Estimates for ideal, clean interfaces

- Pnnm NiSb2(010) on P6/mmm YB2(10-10): surrogate r2SCAN+rVV10 ideal work of separation (W_sep) 2.32 J/m^2
- P63/mmc Tl(10-11) on P4/mmm FePt(001): surrogate r2SCAN+rVV10 ideal work of separation (W_sep) 2.4 J/m^2
- tetragonal Mn2Au (110) grown on tetragonal Pt2Si (101): surrogate r2SCAN+rVV10 ideal work of separation (W_sep) 2.64 J/m^2
- hexagonal Sr (10-10) grown on hexagonal LaCu2 (0001): surrogate r2SCAN+rVV10 ideal work of separation (W_sep) 2.22 J/m^2
- P-3m1 MgBe2N2(0001) on Pbcn MgNb2O6(100): surrogate r2SCAN+rVV10 ideal work of separation (W_sep) 1.33 J/m^2
- 3C-Ag (100) grown on cubic CoGa (110): surrogate r2SCAN+rVV10 ideal work of separation (W_sep) 2.33 J/m^2
- tetragonal ZrSiSe (001) grown on tetragonal PdHg (101): surrogate r2SCAN+rVV10 ideal work of separation (W_sep) 0.7 J/m^2
- β-Co (111) grown on orthorhombic AlTaO4 (010): surrogate r2SCAN+rVV10 (remark: this method failed a lab check: work of separation) ideal work of separation (W_sep) 1.36 J/m^2
- TiAl(101) on YVO4(100) (zircon structure): surrogate r2SCAN+rVV10 (remark: this method failed a lab check: a work of adhesion's change between two substrates) separation work 1.6 J/m^2
- A15 Cr3Si (100) grown on NaCl-type GdSb (100): surrogate r2SCAN+rVV10 ideal work of separation (W_sep) 2.89 J/m^2
- trigonal NiTe2 (0001) grown on chalcopyrite AgInTe2 (001): surrogate r2SCAN+rVV10 (remark: this method failed a lab check: work of separation) ideal work of separation (W_sep) 0.25 J/m^2
- cubic VN (100) grown on bct In (110): surrogate r2SCAN+rVV10 ideal work of separation (W_sep) 0.88 J/m^2
- cubic CoGa (110) grown on trigonal CdAs2O6 (10-10): surrogate r2SCAN+rVV10 (remark: this method failed a lab check: work of separation) ideal work of separation (W_sep) 2.11 J/m^2
- C11b TaNi2 (112) grown on antifluorite Rh2P (100): surrogate r2SCAN+rVV10 ideal work of separation (W_sep) 5.3 J/m^2
- Al(111) on Li2CO3(001) (zabuyelite structure): surrogate r2SCAN+rVV10 (remark: this method failed a lab check: a work of adhesion's change between two substrates) separation work 0.34 J/m^2
- orthorhombic ScGe2 (010) grown on rhombohedral Ba3Nb2O8 (01-12): surrogate r2SCAN+rVV10 (remark: this method failed a lab check: work of separation) ideal work of separation (W_sep) 1.1 J/m^2